Calculated results with some random noise added

approximate HSE06 gives a complex of the La vacancy and a vacant O site in hexagonal La2O3 (remark: v_La–v_O(-5) may not be converged) a stabilization energy of the pair in v_La(-3) + v_O(-2) → v_La–v_O(-5) of -0.57 eV.

approximate HSE06 gives a vacancy on the germanium site next to a hydrogen atom at an interstitial site in diamond-cubic Ge a binding energy (positive if they attract) (v_Ge(-1) + H_i(-1) → v_Ge–H_i(-2)) of 2.08 eV.

approximate HSE06 gives the Mg-on-Zr substitution directly beside one Mg atom in place of a host Zr atom in baddeleyite (ZrO2) (remark: the host may rearrange around Mg_Zr–Mg_Zr(0)) a complex binding energy, Mg_Zr(0) + Mg_Zr(0) → Mg_Zr–Mg_Zr(0) of 1.02 eV.

approximate HSE06 predicts that C on O's site next to C on O's site in β-Ga2O3 (remark: the host may rearrange around C_O(+2)) has a binding energy (attraction positive) for C_O(0) + C_O(+2) → C_O–C_O(+2) of 3.11 eV.

approximate HSE06 gives Y on the Al site beside S on the N site in wurtzite AlN a binding energy (Fermi level at mid-gap) of -0.08 eV.

approximate HSE06 gives an Al atom occupying a Zn site beside Ag in place of one Zn atom in wurtzite ZnO (P63mc) a binding energy associated with Ag_Zn(-1) + Al_Zn(+1) → Ag_Zn–Al_Zn(0) of 0.75 eV.

approximate HSE06 gives Si at a site normally held by Y adjacent to F on the O sublattice in bixbyite Y2O3 a complex binding energy for total charge -2 of 0.84 eV.

approximate HSE06 gives Ga on Si's site next to interstitial F in diamond cubic Si a complex binding energy, Ga_Si(-1) + F_i(+1) → Ga_Si–F_i(0) of 0.84 eV.

approximate HSE06 predicts that the C_S-O_S complex in bulk 2H-MoS2 (remark: C_S–O_S(0) has its parts in two layers) has a binding energy (positive if they attract) (C_S(0) + O_S(0) → C_S–O_S(0)) of -0.13 eV.

approximate HSE06 gives N on O's site next to Zr on Sc's site in bixbyite Sc2O3 a binding energy of the complex formed via N_O(0) + Zr_Sc(+1) → N_O–Zr_Sc(+1) of 0.55 eV.

approximate HSE06 predicts that Al on Hf's site next to Si on Hf's site in HfZrO4 (Pc) (an ordered alloy) (remark: the host may rearrange around Al_Hf–Si_Hf(+1)) has a binding energy (positive if they attract) (Al_Hf(0) + Si_Hf(+1) → Al_Hf–Si_Hf(+1)) of 0.18 eV.

approximate HSE06 gives a nearest-neighbor pair of a B atom occupying a C site and a B atom occupying a C site in beta-SiC an energy released by the reaction B_C(-1) + B_C(0) → B_C–B_C(-1) of 0.08 eV.

approximate HSE06 predicts that N substituting for O and Cl substituting for O on neighbouring sites in α-Al2O3 has a binding energy, neutral complex from neutral partners of 5.78 eV.

approximate HSE06 predicts that a single La vacancy and one Sr atom in place of a host La atom side by side in rhombohedral LaAlO3 (remark: Sr_La–v_La(+1) has rearranged away from the named sites; the host may rearrange around Sr_La–v_La(+1); a lower state of Sr_La–v_La(+1) may be missing) has a binding energy (positive if they attract) (Sr_La(0) + v_La(+1) → Sr_La–v_La(+1)) of 1.28 eV.

approximate HSE06 predicts that the nearest-neighbour pair of a vacancy left by a missing Se atom and Re substituting for W in 2H-WSe2 (remark: the donor level of Re_W is probably too deep) has a binding energy of the pair in charge state 0 of 0.91 eV.

approximate HSE06 predicts that a Li_Zn substitution paired with Li at a Zn site in zinc-blende ZnSe (F-43m) has a pair binding energy for a Fermi level at mid-gap of -0.44 eV.

approximate HSE06 predicts that Al on Si's site next to interstitial K in α-quartz SiO2 (P3221) has a pair binding energy at total charge 0 of 1.33 eV.

approximate HSE06 predicts that a complex of Be in place of one Ga atom and Cd in place of one Ga atom in hexagonal GaN has a complex binding energy with E_F at mid-gap of 0.38 eV.